ML estimates

Calculations on KGaAs4 (Pnma, No. 62) with ML-r2SCAN+rVV10 yield an effective mass of electrons of 0.262 m₀.
Calculations on MnV2·2H2O (C2/m) with ML-r2SCAN+U+rVV10 yield an effective mass of electrons of 1.96 m₀.
With ML-r2SCAN+rVV10, we obtain for C26H32N2O13 (C2) an effective mass of electrons of 12.3 m₀.
With ML-r2SCAN meta-GGA, we obtain for Na3O(NO2) (P4332) an effective mass of electrons of 17.4 m₀.
Calculations on CsMn4Cl9 (I41/a, No. 88) with ML-r2SCAN+U+rVV10 yield an effective mass of electrons of 10.3 m₀.
With ML-r2SCAN+rVV10, we obtain for Rb3Sr2Ca2AgSb4 (Pna21) an effective mass of electrons of 0.50 m₀.
Calculations on SnPO3F (P21/c, No. 14) with ML-r2SCAN+rVV10 yield an effective mass of electrons of 0.87 m₀.
With ML-r2SCAN meta-GGA, we obtain for Mg2Ru3O8 (R-3m) an effective mass of electrons of 3.5 m₀.
Calculations on ZrTiZnBi2O8 (Cmcm, No. 63) with ML-r2SCAN meta-GGA yield an effective mass of electrons of 0.71 m₀.
Calculations on NaSr4SiS4 (I-4, No. 82) with ML-r2SCAN meta-GGA yield an effective mass of electrons of 0.84 m₀.
With ML-r2SCAN+rVV10, we obtain for V2SiS4 (P21/c, No. 14) an effective mass of electrons of 2.74 m₀.
Calculations on C19H15N3OS (P21, No. 4) with ML-r2SCAN+rVV10 yield an effective mass of electrons of 7.0 m₀.
With ML-r2SCAN+U, we obtain for RbRuFe2(PO4)3 (C2/c, No. 15) an effective mass of electrons of 14.8 m₀.
With ML-r2SCAN meta-GGA, we obtain for La2NHTe (I-4m2, No. 119) an effective mass of electrons of 0.64 m₀.
With ML-r2SCAN+rVV10, we obtain for TaHSe2 (R3m, No. 160) an effective mass of electrons of 0.58 m₀.
With ML-r2SCAN, without spin-orbit coupling, over all directions, we obtain for ScAl2N3 (P63mc, No. 186) an effective mass of electrons of 0.99 m₀.
With ML-r2SCAN meta-GGA, we obtain for Sc2In3Se2N9O3 (I4122) an effective mass of electrons of 0.68 m₀.
With ML-r2SCAN meta-GGA, we obtain for CaAg2Nb4O12 (P4/nbm, No. 125) an effective mass of electrons of 0.99 m₀.
Calculations on Ba2CeO4 (Pbam, No. 55) with ML-r2SCAN meta-GGA yield an effective mass of electrons of 32 m₀.
With ML-r2SCAN+rVV10, without spin-orbit coupling, over all directions, we obtain for CdAl4As4Se (Cm, No. 8) an effective mass of electrons of 0.36 m₀.
With ML-r2SCAN+rVV10, we obtain for C6H16F6N2OTi (P-1) an effective mass of electrons of 35 m₀.
With ML-r2SCAN+rVV10, we obtain for K2BaSnS4 (I-42m, No. 121) an effective mass of electrons of 0.55 m₀.
With ML-r2SCAN+U, we obtain for La2NiGaO6 (C2/m) an effective mass of electrons of 1.44 m₀.
With ML-r2SCAN+rVV10, we obtain for Zn2Sn2As3P (C2) an effective mass of electrons of 0.061 m₀.